Formula  Symmetry  Case  Theory  Remark  Result
Nb$_{5}$Si$_{3}$ deposited on Ge (100)  -  -  ML-r2SCAN meta-GGA  -  interfacial energy σ 1.26 J m⁻²
NdGa$_{2}$ (10-11) contact to TaBO$_{4}$ (110)  -  -  ML-r2SCAN+rVV10 with HSE06 band edges  this method failed a lab check; 4f levels left out  Schottky barrier to the conduction band 0.85 eV
LaGe deposited on AlGaN$_{2}$ (0001)  -  -  ML-r2SCAN meta-GGA  -  interfacial energy σ 0.99 J m⁻²
silver beryllium gallium silicide (AgBe2GaSi4)  I-42m, no. 121  neutral Be vacancy, Be-rich  ML-r2SCAN+rVV10  -  defect formation enthalpy ΔH$_{f}$ 0.94 eV
Y (0001) contact to single-layer GaS  -  -  ML-r2SCAN+rVV10 with HSE06 band edges  this method failed a lab check  Schottky barrier to the conduction band 1.59 eV
Pd$_{3}$Ag$_{5}$  Cmmm  -  ML-r2SCAN meta-GGA  -  estimated energy band gap 0.00 eV
Ca$_{2}$MnN$_{3}$  C2/c  -  ML-r2SCAN meta-GGA  -  average linear thermal expansion coefficient at room temperature 10.2 ×10⁻⁶ K⁻¹
Ca$_{8}$B$_{8}$BiAs$_{7}$S$_{8}$  R3m  -  ML-r2SCANh  -  E$_{form}$ -1.14 eV per atom
β-Al0.5In0.5GaO3/β-Al0.25Ga1.75O3 on β-Ga2O3(010)  -  -  an ML model of a dielectric-dependent hybrid + spin-orbit coupling  this method failed a lab check  conduction-band edge of β-Al$_{0.25}$Ga$_{1.75}$O$_{3}$ above that of β-Al$_{0.5}$In$_{0.5}$GaO$_{3}$ 0.36 eV
C$_{12}$H$_{9}$N$_{2}$O$_{5}$PV  P2$_{1}$/m  -  ML-r2SCAN+rVV10  -  CBM effective mass 8.7 m_0
amorphous SiO2/HfO2 with an oxide layer of 50% In and 50% Sc  -  -  ML-r2SCAN meta-GGA  a learned potential made the glass; this method failed a lab check; the HfO2 is largely crystalline  threshold voltage shift ΔV$_{th}$ -0.121 V
melt-quenched amorphous Te-Si-Se-Ga (21 at.% Si, 17 at.% Se and 8 at.% Ga, balance Te)  -  -  an ML model of a learned potential  -  specific mass 4.38 g cm⁻³
Bi$_{2}$Ge$_{3}$O$_{9}$  P6$_{3}$/m  $\mathrm{Pb_{Bi}}$  ML-r2SCAN with HSE06 band edges  further charges may be stable  E(0/−) - E$_{VBM}$ 1.22 eV
Sc2OsRh  Fm-3m  (110) surface  ML-r2SCAN+rVV10  -  specific surface energy 2.41 J m⁻²
CoPS  Pca21  (010) surface, from the bulk band edges  ML-r2SCAN meta-GGA  -  E$_{vac}$ − E$_{VBM}$ 5.91 eV
Fm-3m TbTe(100) on P-3m1 MgI2(0001)  -  -  ML-r2SCAN+rVV10 with HSE06 band edges  this method failed a lab check; 4f levels left out  Schottky barrier to the conduction band 0.37 eV
TiVO$_{3}$  R-3  $\mathrm{O_{V}}$, growth conditions giving the lowest defect formation energy  ML-r2SCAN with HSE06 band edges  further charges may be stable  defect formation energy at mid-gap 3.00 eV
TiO3  C2/m  (001) surface, from the bulk band edges  ML-r2SCAN+rVV10  -  E$_{vac}$ − E$_{VBM}$ 7.66 eV
ordered Cd$_{0.2}$Zn$_{0.8}$O  I-4m2  $\mathrm{In_{Cd}}$  ML-HSE06 hybrid DFT  further charges may be stable  E(0/−) - E$_{VBM}$ 2.46 eV
Re$_{2}$SbO$_{6}$  C2/c  -  ML-r2SCAN meta-GGA  -  estimated energy band gap 0.00 eV
TaMoCN (001)  Cm  -  ML-r2SCAN meta-GGA  -  workfunction 4.51 eV
SnTeO$_{4}$  C2/m  -  ML-r2SCAN and r2SCAN+rVV10  -  static dielectric constant ε$_{0}$ 20.0
YScO$_{3}$ (110) with a ZnO (10-10) overlayer  -  -  ML-r2SCAN+rVV10 with HSE06 band edges  -  valence-band edge of ZnO above that of YScO$_{3}$ 0.38 eV
Al-terminated LiAlO$_{2}$ (101)–Pd (001) interface  -  -  ML-r2SCAN+rVV10 with HSE06 band edges  -  Schottky barrier to the conduction band 3.73 eV